{"formula": "Fm-3m NbC(100) on Im-3m V(110)", "xc": "ML-r2SCAN+rVV10", "remark": "this method failed a lab check", "work of separation per unit area [J/m^2]": 4.27}
{"formula": "tetragonal CsSe", "sg": "I4/mmm", "xc": "ML-HSE06 + spin-orbit coupling", "effective mass of electrons [m₀]": 0.60}
{"formula": "fcc Au", "case": "Cu as a dilute alloying solute", "xc": "ML-r2SCAN", "solution enthalpy referenced to the pure solute element [eV]": 0.02}
{"formula": "Ga(010)/LaScO3(100)", "xc": "ML-r2SCAN+rVV10", "remark": "this method failed a lab check", "interface separation energy [J/m^2]": 1.14}
{"formula": "Fe3Os on amorphous Al2O3 with 2 O/nm² between them", "xc": "ML-r2SCAN", "remark": "a learned potential made the glass; this method failed a lab check", "effective metal work function [eV]": 4.74}
{"formula": "orthorhombic InPO4(011)/cubic GaAs(110)", "xc": "ML-r2SCAN+rVV10", "remark": "this method failed a lab check", "work of separation per unit area [J/m^2]": 0.85}
{"formula": "orthorhombic NaBa2Rb3F8(011)", "sg": "Imma", "xc": "ML-r2SCAN", "E_surf [J/m^2]": 0.32}
{"formula": "triclinic AlTlAs2S5", "sg": "P1", "xc": "ML-r2SCAN+rVV10", "predicted band gap E_g [eV]": 1.87}
{"formula": "AlAs1−xPx (x = 0.6875)/In0.3125Ga0.6875As0.8125P0.1875 heterostructure, pseudomorphic on InAs(110)", "xc": "ML-HSE06 + spin-orbit coupling", "remark": "this method failed a lab check", "valence band discontinuity ΔE_v (positive if higher in AlAs0.3125P0.6875) [eV]": -0.49}
{"formula": "non-crystalline Ge49Se5S46", "xc": "ML-r2SCAN+D3", "remark": "a learned potential made the glass", "ΔE_form [eV atom⁻¹]": -0.17}
{"formula": "tetragonal Ru2FePt", "sg": "P4/mmm", "xc": "ML-r2SCAN", "plasma frequency ω_p [eV]": 4.68}
{"formula": "PbCo3(P2O7)2", "sg": "P21/c", "xc": "ML-r2SCAN+U", "m_h [m₀]": 15.9}